Predictions of a model fitted to DFT for real and hypothetical materials:

| formula | symmetry | case | functional | result |
|---|---|---|---|---|
| Ti5Ru4Ga | P4/mmm | - | ML-DFT-r2SCAN | optical dielectric constant (real part, 633 nm) 16 |
| AgCd2InSe4 | I-42m | (101) surface | ML-r2SCAN+rVV10 | predicted band gap energy at the crystal face 0.6 eV |
| Ag3PdBi3O8 | C2/m | - | ML-DFT-r2SCAN | phonon free energy at 600 K -117 meV atom⁻¹ |
| Sr5P4 | Cmce | - | ML-r2SCAN+rVV10 | Debye temperature ΘD based on the mean phonon frequency ⟨ω⟩ 302 K |
| Ba2Ti6Al4ReN13 | Pmma | - | ML-DFT-r2SCAN | saturation magnetic polarisation Js 0.01 T |
| SmCuAl | P-62m | - | ML-DFT-r2SCAN | elastic stiffness C33 114 GPa |
| TiV4 | R-3m | - | ML-DFT-r2SCAN | transverse speed of sound 2.8 km/s |
| ScCo3Al2 | P-3m1 | - | ML-DFT-r2SCAN | elastic stiffness C12 66 GPa |
| C4H8N10O2 | P-1 | - | ML-r2SCAN+U and HSE06 | linear birefringence 0.41 |
| Mg5NiPt4 | P4/mmm | - | ML-DFT-r2SCAN | width of the photon-energy range with hyperbolic dispersion 0.00 eV |
| LaAsSe3 | Cmc2_1 | - | ML-r2SCAN+rVV10 | hole effective mass along [001] 0.6 mₑ |
| HfTa3Pt8 | Cm | - | ML-DFT-r2SCAN | bulk modulus B 252 GPa |